{"compound": "Mg-Zr-Zn-Al compound MgZrZnAl", "space_group": "No. 47", "method": "ML-r²SCAN", "shear modulus G [GPa]": 66}